As<sub>2</sub>CsKZn<sub>2</sub> (P-3m1, no. 164) by ML-r²SCAN+rVV10 => energy separation between the two highest valence bands 0.000 eV
AgBaScSe<sub>3</sub> (Cmcm, no. 63) by ML-DFT-r2SCAN => energy separation between the two highest valence bands 0.032 eV
As<sub>2</sub>Na<sub>2</sub>Rb<sub>2</sub>Zn (R-3m, no. 166) by ML-r²SCAN+rVV10 => energy separation between the two highest valence bands 0.006 eV
In<sub>3</sub>K<sub>2</sub>O<sub>6</sub>Rb (P-3m1, no. 164) by ML-DFT-r2SCAN => energy separation between the two highest valence bands 0.003 eV
B<sub>4</sub>CaSe<sub>7</sub> (Pmn2<sub>1</sub>, no. 31) by ML-DFT-r2SCAN => energy separation between the two highest valence bands 0.001 eV
BeLa<sub>3</sub>LuTe<sub>7</sub> (P6<sub>3</sub>, no. 173) by ML-DFT-r2SCAN => energy separation between the two highest valence bands 0.020 eV
C<sub>22</sub>H<sub>34</sub>Al<sub>2</sub>Se<sub>2</sub> (P-1, no. 2) by ML-r²SCAN+rVV10 => energy separation between the two highest valence bands 0.088 eV
C<sub>8</sub>H<sub>24</sub>Br<sub>2</sub>N<sub>4</sub> (P2<sub>1</sub>/c, no. 14) by ML-r²SCAN+rVV10 => energy separation between the two highest valence bands 0.000 eV